The following values are all machine-learning estimates of the named functional's results, rather than calculations or measurements. Some random noise has been added.

For the Fe(110)-on-rock salt-type HfC(001) interface carrying 5.3 atoms of Si per square nanometre (remark: this method has passed no lab check, and failed one on pairs that react), the relaxed separation work (lower of the values for leaving the impurity on the film or on the substrate) expected from estimated r2SCAN+rVV10 is 2.50 J/m².
Evaluating the work of separation (relaxed separated slabs minus the joined interface, per unit area, with the impurity on its preferred side) for the Zn(0001)-on-NbB(111) (CrB structure) interface carrying a sheet density of 4.9e14 Cl atoms per cm² (remark: this method has passed no lab check, and failed one on pairs that react) with estimated r2SCAN+rVV10 gives 0.9 J/m2.
The relaxed separation energy per unit area obtained with estimated r2SCAN for Co(0001) in contact with SrO-ended SrTiO3(001) (cubic perovskite structure) across an interface containing C at a dose of 5.3e14 cm^-2 (remark: not checked against measurements) is 1.45 J/m².
Based on estimated r2SCAN, the work of separation for tetragonal zirconia-type HfO2(101) covered first with 1/4 ML of Zr and then with Pd(111) (remark: not checked against measurements) is estimated at 1.4 J/m2.
The predicted work of separation (relaxed separated slabs minus the joined interface, per unit area, with the impurity on its preferred side) for the Pd(001)/rock salt-type TiN(001) interface after the addition of B at a dose of 5.6e14 cm^-2 (remark: this method has passed no lab check, and failed one on pairs that react), using estimated r2SCAN+rVV10, is 2.12 J/m2.
For the Ir(001)/RuO2(110) (rutile structure) boundary decorated with C impurities at 1.1e15 cm⁻² (remark: this method has passed no lab check, and failed one on pairs that react), we find the estimated r2SCAN+rVV10 relaxed adhesion energy (work per area to split the interface, minimized over which surface keeps the impurity) to be about 3.4 J/m2.
The estimated r2SCAN functional places the relaxed film-substrate work of separation for Ni(111) on AlN(10-10) (wurtzite structure) with 2.4e14 atoms/cm² of N where the two meet (remark: not checked against measurements) at about 1.67 J/m².
Method: estimated r2SCAN+rVV10; property: separation energy per unit area (after relaxation, impurity kept on the side that minimizes the energy); structure: the Ru(0001)/zircon-type YVO4(100) boundary decorated with 1.1e15 Si atoms per square centimetre (remark: this method failed a lab check: a work of adhesion's change between two substrates); value: about 1.36 J/m².
